Compound	Theory	Remark	ΔE_f [eV/atom]
a-Si₂₀.₈La₁₅.₁O₆₄.₂	ML-r²SCAN	a learned potential made the glass	-3.3